Learned estimates of DFT results for known or invented materials:

We ran ML-r²SCAN on (Tb,Tm)Ox-inserted amorphous SiO2/HfO2 (inserted cations: 50% Tb, 50% Tm) (remark: a learned potential made the glass; this method failed a lab check; the HfO2 is largely crystalline) and found that its threshold shift is -0.33 V. We ran ML-r²SCAN+rVV10 on a-Ta2O5–SiO2–Bi2O3 (62.4 mol% Ta2O5, 29.1 mol% SiO2, 8.5 mol% Bi2O3) (remark: a learned potential made the glass) and found that its formation energy is -2.9 eV/atom.